formula  symmetry  theory  bulk elastic modulus [GPa]
CaMgGa2Al2  P-3m1  ML-DFT (r2SCAN)  55